Rough figures, taken from calculations and perturbed at random

monoclinic HfO2, substitutional C on the O sublattice paired with a F atom occupying an O site / approximate HSE06 (remark: at or just beyond a band edge in HSE06) / E_C − ε(-1/-2): 0.07 eV
diamond cubic Si, Ni atom at an interstitial site beside a Se atom occupying a Si site / approximate HSE06 / +2/+1 thermodynamic level (from VBM): 0.53 eV
AlAs (space group F-43m), interstitial lanthanum diffusion, zinc-blende, charge +3 / approximate HSE06 (remark: In r2SCAN a form with the displaced host atom further from the guest, or the host further rearranged, lies up to 0.2 eV below the lowest compact form) / migration barrier (in all three dimensions): 0.28 eV
HfZrO4 (space group Pc), Ga_Hf-Si_Hf pair, an ordered alloy / approximate HSE06 (remark: the host may rearrange around Ga_Hf–Si_Hf(+1)) / ε(+1/0) − E_V: 0.88 eV
α-Al2O3 (space group R-3c), substitutional Hf on the Al site immediately neighbouring the Y_Al substitutional defect / approximate HSE06 / (+1/0) level measured from the valence band maximum: 6.55 eV
rhombohedral LaAlO3 (space group R-3c), complex of calcium replacing a lanthanum atom and hafnium substituting for aluminum / approximate HSE06 / binding energy evaluated at the conduction band's bottom: 0.58 eV
bixbyite In2O3, Hf_In-O_i complex / approximate HSE06 / transition level above valence band (+1/-1): 1.84 eV
SiO2 (space group P3221), interstitial Cu atom [+1], α-quartz / approximate r2SCAN / rate-limiting migration barrier (along [0 0 1]): 0.35 eV
zinc-blende GaAs (space group F-43m), single Se atom replacing As and the Ga-on-As substitution on neighbouring sites / approximate HSE06 / fixed-charge binding energy for Ga_As(0) + Se_As(+1) → Ga_As–Se_As(+1): -0.5 eV
monoclinic ZrO2 (space group P21/c), first-neighbour pair formed by the Si_Zr substitutional defect and an empty Zr lattice site / approximate HSE06 (remark: Si_Zr–v_Zr(-4) may not be converged; v_Zr can rearrange into a lower defect) / binding energy associated with Si_Zr(0) + v_Zr(-4) → Si_Zr–v_Zr(-4): 1.98 eV
4H-SiC, fluorine in place of one carbon atom / approximate HSE06 / location of ε(+1/0) above the valence band edge: 2.59 eV
anatase TiO2, interstitial La atoms, q = +3 / approximate r2SCAN / energy barrier for diffusion (excluding formation) (within the (0 0 1) plane): 1.28 eV
ZnTe (space group F-43m), Cl_Te + V_Te complex with charge +1, zinc-blende / approximate r2SCAN / migration barrier (in all three dimensions): 1.68 eV
bulk 2H-MoS2, Nb_Mo-V_S pair / approximate HSE06 / binding energy when E_F lies at the conduction band's bottom: -0.45 eV
tetragonal SrTiO3, nearest-neighbor pair of lanthanum at a strontium site and an Al_Ti substitution / approximate HSE06 (remark: sensitive to the host's soft mode; the perfect host can distort, which the reference lacks) / binding energy (positive if they attract) (between neutral defects): 2.48 eV
β-Si3N4, P substituting for Si next to B occupying one Si site / approximate HSE06 / neutral binding energy: 4.7 eV
monoclinic Ga2O3, Si_Ga substitutional defect as a nearest neighbour of a single N atom replacing O / approximate HSE06 / complex binding energy with E_F at mid-gap: 0.41 eV
Rh (space group Fm-3m), Rh-site Au with an adjacent Rh vacancy, fcc / approximate r2SCAN / migration enthalpy (in all three dimensions): 1.76 eV
Y2O3, diffusing Ca interstitials, q = +2, bixbyite / approximate r2SCAN / migration barrier (in all three dimensions): 1.8 eV
hexagonal BN, complex of Si in place of one B atom and a vacant B site / approximate HSE06 (remark: v_B can rearrange into a lower defect) / binding energy associated with Si_B(0) + v_B(-1) → Si_B–v_B(-1): 2.83 eV
HfSiO4 (space group I41/amd), vacant O site next to La substituting for Hf / approximate HSE06 / binding energy (positive if they attract) (La_Hf(-1) + v_O(-1) → La_Hf–v_O(-2)): 0.28 eV
MgO (space group Fm-3m), titanium hopping via vacancies, rock-salt, on Mg's site, paired with a vacancy of Mg, charge 0 / approximate HSE06 / rate-limiting migration barrier (in all three dimensions): 2.7 eV
BeO (space group P63mc), Fe migration by the interstitial mechanism, wurtzite, charge 0, unpaired electrons: 2 / approximate HSE06 / rate-limiting migration barrier (within the (0 0 1) plane): 0.51 eV
wurtzite ZnO, complex of the N_O substitutional defect and substitutional F on the O site at nearest-neighbour separation / approximate HSE06 / thermodynamic charge transition level (+1/0) from the valence band: 1.46 eV